amorphous Ti64Al17Zr19 / ML-r²SCAN (remark: a learned potential made the glass; the modulus is about 15% above a fully relaxed glass's) / Young's modulus (Y): 95 GPa
monoclinic InScBa2Br4O15 (P21/c), T/K = 300 / ML-r²SCAN / phonon thermal conductivity of the isotopically pure crystal: 1.04 W/(m·K)
ZrH/InP(100) Schottky contact / ML-r²SCAN / interfacial energy: -0.93 J/m2
trigonal MgBaO2 (P3121), migration of the Mg vacancy, ion charge: 2, path: the easiest / ML-r²SCAN on a learned potential's paths / migration barrier Em: 2.15 eV